Surrogate-model predictions

At the ML-HSE06 level, the (K_i + W_Hf) complex in monoclinic HfO2 (remark: shallow levels aren't counted) shows a transition level above valence band (+1/0) of 4.5 eV.
According to ML-estimated HSE06, Ag on Ga's site next to F on O's site in beta-Ga2O3 (C2/m) (remark: shallow levels aren't counted) has a transition level above valence band (+2/+1) of 0.19 eV.
According to estimated HSE06, the (Zn_i + Va_O) complex in wurtzite ZnO (remark: shallow levels aren't counted) has a transition level above valence band (+4/+2) of 0.42 eV.
According to ML-HSE06, the (Se_O + K_Si) complex in α-quartz SiO2 (P3221, #154) (remark: shallow levels aren't counted) has a transition level above valence band (-2/-3) of 5.08 eV.